A fitted model's guesses for real and hypothetical materials (not first-principles results)

- ordered AlSb<sub>0.5</sub>As<sub>0.5</sub> (space group Pmn2<sub>1</sub>, #31), vacancy on the Sb sublattice, optimal growth conditions for forming the defect: ML-r2SCAN+rVV10 with HSE06 band edges (remark: further charges may be stable) ΔH<sub>f</sub> (E<sub>F</sub> = E<sub>VBM</sub> + E<sub>g</sub>/2) 2.80 eV
- Li<sub>2</sub>ZnSnSe<sub>4</sub> (space group I-4, #82), neutral vacancy on the Se sublattice, Se-rich conditions: ML-DFT (r2SCAN) formation enthalpy 2.04 eV
- CaAgP(10-12) slab (space group P6<sub>3</sub>/mmc, #194): ML-DFT (r2SCAN) IP 3.43 eV
- Co(0001) on Sr-ended SrZrO3(010) (orthorhombic perovskite structure): ML-r2SCAN+rVV10 with HSE06 band edges n-type SBH 1.76 eV
- PbIn2Si2Se8 (space group C2/c): ML-DFT (r2SCAN) ε<sub>inf</sub> 7.04
- IrAu<sub>3</sub>H<sub>6</sub> (space group Im-3m, #229): ML-r2SCAN+rVV10 enthalpy of formation 0.16 eV per atom
- amorphous Si36Hf35Al18W11 oxide: ML-r2SCAN with HSE06's shift (remark: a learned potential made the glass; this method failed a lab check) predicted Tauc gap energy E<sub>T</sub> 4.57 eV
- Ru<sub>6</sub>Rh(21-37) slab (space group R-3m, #166): ML-DFT (r2SCAN) vacuum work function 4.81 eV
- LuRhF<sub>6</sub> (space group R-3, #148): ML-DFT (r2SCAN) hole eff. mass 13.8 m_0
- CaMgIn4Ag4 (space group Pnma): ML-DFT (r2SCAN) enthalpy of formation -0.20 eV per atom
- SrBiO<sub>2</sub>Cl (space group Cmcm, #63): ML-DFT (r2SCAN) (remark: without LO-TO splitting) highest phonon wavenumber at q = 0 (without LO–TO splitting) 570 1/cm
- La<sub>3</sub>Fe<sub>2</sub>Ge<sub>3</sub> (space group Cmcm, #63): ML-DFT (PBEsol) bulk modulus B 77 GPa
- K4LiHgF8 (potassium lithium mercury fluoride) (space group P21212, #18), neutral V_Hg defect, mercury-rich environment: ML-DFT (r2SCAN) formation enthalpy 4.73 eV
- amorphous SiO2/HfO2 with an oxide layer of 75% Ge and 25% Sc: ML-DFT (r2SCAN) (remark: a learned potential made the glass; this method failed a lab check; the HfO2 is largely crystalline) V<sub>th</sub> shift -0.074 V
- Ge/Si<sub>0.0625</sub>Ge<sub>0.875</sub>Sn<sub>0.0625</sub> grown on Ge(001): ML-HSE06 with spin–orbit coupling (remark: this method failed a lab check) conduction band step from Ge to Si<sub>0.0625</sub>Ge<sub>0.875</sub>Sn<sub>0.0625</sub> -0.01 eV
- amorphous Si95Ca5 oxynitride with 70% N: ML-r2SCAN with HSE06's shift (remark: a learned potential made the glass; this method failed a lab check) predicted Tauc gap energy E<sub>T</sub> 4.84 eV
- Ag6SbAsO8 (space group Pmn21), Sb on O's site: ML-hybrid DFT (HSE06) (remark: further charges may be stable) (+/0) CTL above the VBM 0.74 eV
- Zr<sub>3</sub>Sb(110) slab (space group P4/mmm, #123): ML-DFT (r2SCAN) surface energy per unit area 1.35 J m-2
- LiLa<sub>5</sub>Si<sub>4</sub>ON<sub>10</sub> (space group P1, #1): ML-DFT (r2SCAN) hole eff. mass 1.99 m_0
- amorphous Ta93Al7 oxide: ML-DFT (r2SCAN) (remark: a learned potential made the glass) DC dielectric constant 17.6
- Ge4SSe3 (space group Pmn21): ML-DD-RSH-CAM with spin-orbit coupling predicted band gap 0.91 eV
- amorphous Hf81Ti12La7 oxide: ML-DFT (r2SCAN) (remark: a learned potential made the glass) DC dielectric constant 20.5
- CaTa<sub>6</sub>O<sub>16</sub> (space group Pm, #6), Ta interstitial, optimal growth conditions for forming the defect: ML-r2SCAN with HSE06 band edges (remark: further charges may be stable) ΔH<sub>f</sub> (E<sub>F</sub> = E<sub>VBM</sub> + E<sub>g</sub>/2) -2.72 eV
- HgBe<sub>3</sub>Se<sub>4</sub> (space group P-43m, #215): ML-DFT (r2SCAN) ε<sub>∞</sub> (r2SCAN) 6.64